ML-DFT (r2SCAN) gives CoCrC2 (I-42d) a bandwidth of hyperbolic dispersion of 0.000 eV.
ML-DFT (r2SCAN) gives Ta8Ru3Rh9W4 (Pmma) a bandwidth of hyperbolic dispersion of 0.000 eV.
ML-DFT (r2SCAN) predicts that Ho4SnO2S (P-6m2) has a bandwidth of hyperbolic dispersion of 0.006 eV.
ML-DFT (r2SCAN) gives Ta6Ga2Si5Rh4W3 (P2/c) a bandwidth of hyperbolic dispersion of 0.000 eV.
ML-DFT (r2SCAN) predicts that Ti4Rh3Sb (P4/mmm) has a bandwidth of hyperbolic dispersion of 0.000 eV.
ML-DFT (r2SCAN) predicts that YMg4MnV3Ni5 (P3m1) has a bandwidth of hyperbolic dispersion of 0.000 eV.
ML-DFT (r2SCAN) gives La2NiPd (Amm2) a bandwidth of hyperbolic dispersion of 0.000 eV.
ML-r²SCAN+rVV10 predicts that Ti2PS2 (R-3m) has a bandwidth of hyperbolic dispersion of 0.129 eV.
ML-DFT (r2SCAN) gives TaCo14Al (P4/mmm) a bandwidth of hyperbolic dispersion of 0.000 eV.
ML-DFT (r2SCAN) predicts that In3Sb2Pd3Au6 (Cmmm) has a bandwidth of hyperbolic dispersion of 0.000 eV.
ML-DFT (r2SCAN) predicts that Hf3Zr6Cu4Ni2Sn3Ir (P-62m) has a bandwidth of hyperbolic dispersion of 0.000 eV.
ML-DFT (r2SCAN) predicts that TiPt9Al2 (P4/mmm) has a bandwidth of hyperbolic dispersion of 0.000 eV.